The following values are all machine-learning estimates of the named functional's results, rather than calculations or measurements. Some random noise has been added.

Method: ML-predicted HSE06; property: pair binding energy (energy of the isolated neutral defects minus that of the neutral pair); structure: O on the S sublattice and a single W adatom in adjacent positions in the monolayer MoS2 lattice; value: 1.3 eV.
The predicted pair binding strength (energy by which the neutral pair lies below its separate neutral constituents) for the nearest-neighbour pair of a single Na interstitial and the Hf interstitial in Ge, using ML-predicted HSE06, is 1.0 eV.
For an interstitial Sc atom in the interfacial region of ZrZn (relaxed from COD 1540230)/Ge(110) (remark: an idealized interface), ML-predicted r2SCAN gives the segregation energy per dopant atom as -1.8 eV.
The entry for the first-neighbour pair formed by the Ni_i defect and C on the O sublattice in HfO2 (Pca21) records the ML-predicted HSE06 pair stabilization energy (energy saved by combining two neutral defects into a neutral complex) as about 4.76 eV.
Applied to a vacant site bordered by two B in substitutional positions in Si (Fd-3m) after capturing interstitial Cu, ML-predicted HSE06 gives the interstitial binding energy (relative to the existing neutral cluster and a distant neutral interstitial, positive if bound) as about 3.08 eV.
What does ML-predicted HSE06 give for the binding energy (energy released when two neutral defects form a neutral pair) of the nearest-neighbour pair of the C-on-Si substitution and the Mn interstitial in Si (Fd-3m)? 0.5 eV.
Note that the ML-predicted HSE06 neutral-pair binding energy for a defect pair in AlAs (F-43m) with the Co interstitial next to a single Te atom replacing As is about 0.21 eV.
The table lists the ML-predicted HSE06 pair binding energy (neutral charge states, negative if unbound) for the first-neighbour pair formed by a vacancy left by a missing Hf atom and N on the O sublattice in monoclinic HfO2 as 2.14 eV.
